ML-r2SCAN with HSE06 band edges predicts that MoPt2Si3 deposited on H-terminated diamond (111) (remark: this method failed a lab check) has a φBp of 0.48 eV.
ML-r2SCAN with HSE06 band edges gives YSb on c-BN(001) (remark: this method failed a lab check) a φBp of 2.44 eV.
ML-r2SCAN with HSE06 band edges gives Ta3Sn deposited on AlGaN2 (000-1) (remark: this method failed a lab check) a φBp of 2.46 eV.
ML-r2SCAN with HSE06 band edges gives ZrB2 on GaN(000-1) (remark: this method failed a lab check) a φBp of 3.01 eV.
ML-r2SCAN with HSE06 band edges gives ZrSi2 deposited on GaN (0001) (remark: this method failed a lab check) a φBp of 2.56 eV.
ML-r2SCAN with HSE06 band edges gives YIn3 on SiGe(001) (remark: this method failed a lab check) a φBp of 0.69 eV.
ML-r2SCAN with HSE06 band edges gives TiH2 deposited on Si (110), with segregated C (remark: this method failed a lab check) a φBp of 0.75 eV.
ML-r2SCAN with HSE06 band edges gives Re2P deposited on Ga2AsP (110) (remark: this method failed a lab check) a φBp of 0.87 eV.
ML-r2SCAN with HSE06 band edges gives HfW2 deposited on AlSb (110) (remark: this method failed a lab check) a φBp of 0.74 eV.
ML-r2SCAN with HSE06 band edges gives NbRh3 deposited on Ge (001) (remark: this method failed a lab check) a φBp of 0.05 eV.
ML-r2SCAN with HSE06 band edges gives MoN deposited on 4H-SiC (0001) (remark: this method failed a lab check) a φBp of 1.85 eV.
ML-r2SCAN with HSE06 band edges predicts that RhGa deposited on GaAs (001) (remark: this method failed a lab check) has a φBp of 0.55 eV.